Surrogate-model predictions:

According to ML-r2SCAN+rVV10 with HSE06 band edges, a film of Bi2TeO6(110) [Cmce] on GaAs(110) [F-43m] has a valence offset (film less substrate) of -2.4 eV.
At the ML-r2SCAN+rVV10 with HSE06 band edges level, a film of BiScO3(010) [Cc] on SrTiO3(110) [Pm-3m], coincidence cell 2 shows a valence offset (film less substrate) of 0.1 eV.
At the ML-r2SCAN+rVV10 with HSE06 band edges level, a film of ZnS(110) [F-43m] on CuInO2(01-12) [R-3m] shows a valence offset (film less substrate) of -0.6 eV.
According to ML-r2SCAN+rVV10 with HSE06 band edges, a film of BaMg2Sb2(0001) [P-3m1] on Ag2ZnSiS4(010) [Pc] has a valence offset (film less substrate) of 1.5 eV.